Task: estimate the ML-r2SCAN with HSE06's shift result for amorphous gallium-sulfur (23 at.% Ga and 77 at.% S) (remark: a learned potential made the glass; this method failed a lab check).
Answer: predicted optical band gap (Tauc) 2.1 eV

Q: What does ML-r2SCAN with HSE06's shift give for amorphous cesium-antimony-selenium-sulfur (14 at.% Cs, 17 at.% Sb, 62 at.% Se and 7 at.% S) (remark: a learned potential made the glass; this method failed a lab check)?
A: The predicted optical band gap (Tauc) is 1.5 eV.

Task: estimate the ML-r2SCAN with HSE06's shift result for amorphous La56Hf37P7 oxide (remark: a learned potential made the glass; this method failed a lab check).
Answer: predicted optical band gap (Tauc) 5.4 eV

Q: What does ML-r2SCAN with HSE06's shift give for a-Y30.4La9.6O60 (remark: a learned potential made the glass; this method failed a lab check)?
A: The predicted optical band gap (Tauc) is 5.1 eV.

Task: estimate the ML-r2SCAN with HSE06's shift result for amorphous Ba46Fe45Al9 oxynitride with 37% N (remark: a learned potential made the glass; this method failed a lab check).
Answer: predicted optical band gap (Tauc) 3.1 eV

Q: What does ML-r2SCAN with HSE06's shift give for amorphous gallium-germanium-selenium (6 at.% Ga, 29 at.% Ge and 65 at.% Se) (remark: a learned potential made the glass; this method failed a lab check)?
A: The predicted optical band gap (Tauc) is 1.5 eV.

Task: estimate the ML-r2SCAN with HSE06's shift result for a-Si25.8B11.6O49.4N13.1 (remark: a learned potential made the glass; this method failed a lab check).
Answer: predicted optical band gap (Tauc) 5.7 eV

Task: estimate the ML-r2SCAN with HSE06's shift result for a-Bi19.8Zr12.6Ta3.6O64 (remark: a learned potential made the glass; this method failed a lab check).
Answer: predicted optical band gap (Tauc) 3.6 eV

Task: estimate the ML-r2SCAN with HSE06's shift result for amorphous germanium-phosphorus-selenium (17 at.% Ge, 10 at.% P and 73 at.% Se) (remark: a learned potential made the glass; this method failed a lab check).
Answer: predicted optical band gap (Tauc) 1.7 eV

Task: estimate the ML-r2SCAN with HSE06's shift result for a-B27.7Hf7Y6.6O44.5N14.1 (remark: a learned potential made the glass; this method failed a lab check).
Answer: predicted optical band gap (Tauc) 4.7 eV

Q: What does ML-r2SCAN with HSE06's shift give for a-Hf26.4P4.3La2.3O67 (remark: a learned potential made the glass; this method failed a lab check)?
A: The predicted optical band gap (Tauc) is 5.6 eV.

Task: estimate the ML-r2SCAN with HSE06's shift result for a-Hf28.1Al3.4Si2.4O66.1 (remark: a learned potential made the glass; this method failed a lab check).
Answer: predicted optical band gap (Tauc) 5.6 eV

Task: estimate the ML-r2SCAN with HSE06's shift result for amorphous Ti47As10Ba43 (remark: a learned potential made the glass; this method failed a lab check).
Answer: predicted optical band gap (Tauc) 2.1 eV

Task: estimate the ML-r2SCAN with HSE06's shift result for a-Si23.7Mg9.4P2.9O64 (remark: a learned potential made the glass; this method failed a lab check).
Answer: predicted optical band gap (Tauc) 6.6 eV

Task: estimate the ML-r2SCAN with HSE06's shift result for a-Si33.9Ca6.5B3O11.9N44.7 (remark: a learned potential made the glass; this method failed a lab check).
Answer: predicted optical band gap (Tauc) 4.6 eV

Q: What does ML-r2SCAN with HSE06's shift give for amorphous Si69Au19P7Mo5 oxide (remark: a learned potential made the glass; this method failed a lab check)?
A: The predicted optical band gap (Tauc) is 4.3 eV.

Task: estimate the ML-r2SCAN with HSE06's shift result for a-Zn22.9In11.9W6.1O59.1 (remark: a learned potential made the glass; this method failed a lab check).
Answer: predicted optical band gap (Tauc) 3.1 eV

Q: What does ML-r2SCAN with HSE06's shift give for a-Al19.2Te15.2Ta1.8O63.8 (remark: a learned potential made the glass; this method failed a lab check)?
A: The predicted optical band gap (Tauc) is 4.0 eV.

Task: estimate the ML-r2SCAN with HSE06's shift result for amorphous Al76Ti14Ta10 oxide (remark: a learned potential made the glass; this method failed a lab check).
Answer: predicted optical band gap (Tauc) 4.4 eV

Task: estimate the ML-r2SCAN with HSE06's shift result for a-Ti20.5Al11.6Si3.2O64.7 (remark: a learned potential made the glass; this method failed a lab check).
Answer: predicted optical band gap (Tauc) 4.2 eV

Q: What does ML-r2SCAN with HSE06's shift give for a-Sn22Ti11.3O66.7 (remark: a learned potential made the glass; this method failed a lab check)?
A: The predicted optical band gap (Tauc) is 3.4 eV.

Q: What does ML-r2SCAN with HSE06's shift give for a-Ti10.2Nb8.3Ta6.8Zr5.5O69.2 (remark: a learned potential made the glass; this method failed a lab check)?
A: The predicted optical band gap (Tauc) is 4.2 eV.

Q: What does ML-r2SCAN with HSE06's shift give for amorphous Si47La42Zn11 oxide (remark: a learned potential made the glass; this method failed a lab check)?
A: The predicted optical band gap (Tauc) is 6.1 eV.

Task: estimate the ML-r2SCAN with HSE06's shift result for amorphous Mo66Te28Sn6 oxide (remark: a learned potential made the glass; this method failed a lab check).
Answer: predicted optical band gap (Tauc) 3.7 eV